AlRuCa4 (P4/mmm, #123) / ML-r2SCAN / bulk modulus B_0: 31 GPa
Ga3LuO6 (R-3, #148), (11-20) facet / ML-r2SCAN / E_vac − E_VBM: 6.4 eV
interface of Ga0.75Al0.25N with Ga0.875In0.125N, pseudomorphic on GaN(0001) / ML-HSE06 + spin-orbit coupling (remark: this method failed a lab check) / valence band lineup (Al0.25Ga0.75N measured from In0.125Ga0.875N): -0.3 eV
aluminium arsenate (C2221, #20), (110) facet, from the bulk band edges / ML-r2SCAN / E_vac − E_VBM: 9.3 eV
Bi3Cu/amorphous HfO2, with 2 interfacial O atoms per nm² / ML-r2SCAN (remark: a learned potential made the glass; this method failed a lab check) / metal gate effective work function: 4.8 eV
AlZn3AsSe3 (C2221, #20), Al/Zn site exchange, charge: 0 / ML-r2SCAN / antisite pair formation energy (nearby sites): 0.4 eV
InPuS2 (P63/mmc, #194) / ML-r2SCAN+rVV10 / estimated electronic band gap: 0.3 eV
Rh5Bi8 (C2/m) / ML-r2SCAN+rVV10, quasi-harmonic to first order / average linear CTE at 300 K (r2SCAN): 12 ppm/K
amorphous lanthanum titanium barium oxide (La0.66Ti0.18Ba0.16O1.51) / ML-r2SCAN (remark: a learned potential made the glass) / static relative permittivity ε_r: 23
GdSbO4 (Cm, #8) / ML-r2SCAN / effective mass of holes: 4 m_0
interface of In0.5Ga0.5As0.4375P0.5625 with Al0.1875Ga0.8125As0.125Sb0.875, pseudomorphic on AlP0.625Sb0.375(001) / ML-HSE06 + spin-orbit coupling (remark: this method failed a lab check) / valence band lineup (In0.5Ga0.5As0.4375P0.5625 measured from Al0.1875Ga0.8125As0.125Sb0.875): -1.0 eV
PbIn2Zn4Cs2S9 (P-1, #2) / ML-r2SCAN+rVV10 / bulk modulus B_0: 36 GPa
amorphous Ge14S44Se42 / ML-r2SCAN+rVV10 (remark: a learned potential made the glass) / energy of formation from the elements: 0.0 eV atom⁻¹
VPt3 on GaN(0001) / ML-r2SCAN / γ_int: 1.3 J/m2
interface of In0.125Al0.1875Ga0.6875Sb with In0.75Ga0.25As0.8125Sb0.1875, pseudomorphic on AlAs0.25Sb0.75(001) / ML-HSE06 + spin-orbit coupling (remark: this method failed a lab check) / conduction band lineup (In0.75Ga0.25As0.8125Sb0.1875 measured from In0.125Al0.1875Ga0.6875Sb): -1.0 eV
W8Hg3Se16 (P-3m1, #164), (10-13) facet / ML-r2SCAN+rVV10 / E_vac − E_VBM: 5.0 eV